This document contains no calculations or measurements, only machine-learned estimates of what each named method would give. Some random noise has been added.

The value we adopt for the ML-DFT-HSE06 interstitial detachment energy (cost of moving the added interstitial far from the cluster, all species neutral) of an interstitial H atom added to the Te3V cluster in germanium is about 1.87 eV.
Result for a Fe–Ti defect pair (Fe_i–Ti_i) in α-quartz GeO2, ML-DFT-HSE06 level, association energy for neutral defects (isolated defects minus complex): -0.17 eV.
In the case of a layer of Rh(111) on a substrate of TiSi(110) with F at 0.59 monolayer coverage sandwiched between them (remark: not checked against measurements), the relaxed interfacial work of separation from ML-DFT-r2SCAN is 2.1 J/m^2.
We consider an interstitial W atom held at the dopant-decorated vacancy Se2V in Ge (germanium) (remark: all defects neutral), for which the ML-DFT-HSE06 binding energy of the added interstitial is 2.7 eV.
